Estimates, from a fitted model

# ML-estimated thermal expansion coefficient α [10⁻⁶ K⁻¹]; ML-estimated Debye temperature [kelvins]
F5FeK2Rb is 24.4 293
PCl5 is 33.6 160
FeIrN0.91 is 7.6 346